Formula, Space group, Method, Wavelength (dip in reflectance) [nm]
Mn2CoSi, Pmmm, ML-DFT-r2SCAN, 582